Estimated by a model fitted to DFT

surrogate HSE06 run on diamond cubic Si, nearest-neighbour configuration of Pd at a site normally held by Si and interstitial Cr finished: Fermi-level-dependent binding energy at the valence band's top = 0.45 eV
ML-estimated HSE06 run on HfZrO4 in Pc, Y on the Hf sublattice directly beside one As atom in place of a host Zr atom, an ordered alloy finished: binding energy (positive if they attract) (Fermi level at the conduction band's bottom) = -0.17 eV
estimated HSE06 run on monoclinic ZrO2, Cr at an interstitial site adjacent to Si on the Zr sublattice (remark: shallow levels aren't counted) finished: transition level below conduction band (+2/+1) = 2.39 eV
ML-predicted HSE06 run on La2O3 in P-3m1, Pt atom at an interstitial site carrying total charge +1, hexagonal finished: energy barrier for diffusion (excluding formation) = 1.18 eV
ML-predicted r2SCAN run on θ-Al2O3, As substituting O and migrating via a O vacancy, q = +1 finished: migration barrier = 2.68 eV
estimated HSE06 run on wurtzite GaN in P63mc, first-neighbour pair formed by the As-on-N substitution and an interstitial O atom finished: binding energy (positive if they attract) (As_N(+1) + O_i(+1) + h⁺ → As_N–O_i(+3)) = 1.16 eV
ML-r2SCAN run on C, Sb interstitial [+1], diamond-cubic finished: rate-limiting migration barrier = 5.78 eV
ML-estimated HSE06 run on 4H-SiC, Si on C's site next to interstitial Ni finished: binding energy of the neutral pair = 0.56 eV
estimated HSE06 run on m-HfO2, nearest-neighbour configuration of an extra Hf atom between lattice sites and the Li_i defect finished: fixed-charge binding energy (q = +3) = -0.14 eV
ML-estimated HSE06 run on cubic BN, nearest-neighbour pair of C substituting for N and a single Ge atom replacing B finished: E_B (neutral) = 5.95 eV
estimated HSE06 run on α-quartz SiO2, complex of substitutional Zn on the Si sublattice and Zr substituting for Si finished: binding energy (positive if they attract) (Zn_Si(0) + Zr_Si(0) → Zn_Si–Zr_Si(0)) = 1.02 eV
ML-HSE06 run on In0.5Ga0.5As, with In and Ga in alternate (001) planes (the real alloy is mostly random), Al on Ga's site next to Na on In's site (remark: shallow levels aren't counted) finished: position of the -1/-2 level above the VBM = 0.22 eV
surrogate HSE06 run on zinc-blende AlAs, 1NN complex of a vacancy on the Al sublattice with one O atom in place of a host As atom (remark: shallow levels aren't counted) finished: thermodynamic charge transition level (-1/-2) from the valence band = 1.13 eV
surrogate HSE06 run on tetragonal rutile SnO2, beryllium in place of one tin atom next to a missing oxygen atom (remark: shallow levels aren't counted) finished: thermodynamic +1/0 level above the valence band = 0.79 eV
ML-HSE06 run on wurtzite ZnO, C on O's site next to interstitial H (remark: shallow levels aren't counted) finished: energy of the +3/+1 transition below the conduction band bottom = 2.18 eV
estimated HSE06 run on wurtzite AlN in P63mc, substitutional Mn on the Al sublattice beside Ge at an Al site finished: energy released by the reaction Ge_Al(-1) + Mn_Al(-1) → Ge_Al–Mn_Al(-2) = -0.16 eV
surrogate HSE06 run on β-Ga2O3, Ge on Ga's site next to interstitial Mn finished: binding energy associated with Ge_Ga(+1) + Mn_i(+2) → Ge_Ga–Mn_i(+3) = -0.85 eV
surrogate HSE06 run on crystalline InGaZnO4, with Ga and Zn ordered in rows, nearest-neighbour configuration of a single F interstitial and substitutional Sr on the Zn site finished: binding energy of the pair in charge state +1 = 0.72 eV
surrogate HSE06 run on β-Si3N4, sodium interstitial beside a hafnium atom occupying a silicon site finished: binding energy of the -2 complex = 0.87 eV
ML-HSE06 run on fluorite CaF2, interstitial Be with one P atom in place of a host F atom as its nearest neighbour finished: charge-conserving binding energy for P_F(+2) + Be_i(+2) → P_F–Be_i(+4) = -0.75 eV
estimated HSE06 run on zircon (ZrSiO4), 1NN complex of an interstitial F atom with the F_i defect finished: charge-conserving binding energy for F_i(-1) + F_i(-1) → F_i–F_i(-2) = 0.08 eV
surrogate r2SCAN run on HfSiO4, Mo_int(+3), zircon-type finished: diffusion barrier = 1.17 eV
ML-estimated HSE06 run on bixbyite Sc2O3, one B atom in place of a host Sc atom immediately neighbouring a single Mg atom replacing Sc (remark: shallow levels aren't counted) finished: -1/-3 level relative to the VBM = 5.53 eV
ML-predicted HSE06 run on zinc-blende GaAs, nearest-neighbor pair of Na on the Ga site and La substituting for Ga (remark: shallow levels aren't counted) finished: transition level above valence band (0/-1) = 0.26 eV